Estimates, from a fitted model

# ML-estimated band gap [eV]; ML-estimated volume per atom [Å³ per atom]
lithium lanthanum orthosilicate | 7.20 12.05
Ba4FeSe4N2O8F12 | 3.09 15.80
Be0.25Hg0.75Se | 0.74 24.9
Nb2Y0.85Er0.15TaS10 | 1.04 21.5
NaReSeO3 | 2.34 17.79
LiSn2Br5 | 3.14 29.3
Li0.98Ag0.02GaSe2 | 3.20 23.0
Zn2GaAgS4 | 2.81 20.5
Ge0.59Sn0.41S | 1.37 22.4
Zr0.6Ti0.4W2O8 | 3.68 17.00
P21/c NdNiFe5O10 | 1.75 10.89
ZnAlPO | 2.47 15.55
NiS0.8Se0.2 | 0.18 14.31
Co2.87Ni0.13O4 | 1.44 9.39
SrFe2Se3 | 0.32 23.6
Tl4PbF6 | 3.77 20.9